Machine-learning estimates (not first-principles results)

crystal, symmetry, system, theory, remark, result
SrSnO3/LaScO3 heterojunction on a (001) SrTiO3 substrate, -, -, an ML model of a dielectric-dependent hybrid+SOC, this method failed a lab check, electron barrier from the first layer into the second 2.37 eV
intermetallic Ag7Mg, Fm-3m, -, ML-r2SCAN+rVV10, -, predicted band gap 0.00 eV
intermetallic ScCu2Ga2, C2/m, -, ML-r2SCAN, -, shear modulus 42.0 GPa
rubidium magnesium vanadium oxide (Rb2MgV2O7), P-421m, "(001) slab, from the bulk band edges", ML-HSE06, -, ionization potential 5.32 eV